# Surrogate-model predictions for materials that may not exist (not calculations)

We ran ML-r²SCAN+rVV10 with HSE06 band edges on rhombohedral NaInSe2(01-12) with an orthorhombic Sb2Se3(100) overlayer and found that its valence band lineup (Sb2Se3 measured from NaInSe2) is 0.77 eV.
We ran ML-r²SCAN+rVV10 with HSE06 band edges on Fm-3m Li2S(111) on P63/mmc MoS2(0001) and found that its valence band lineup (Li2S measured from MoS2) is 0.25 eV.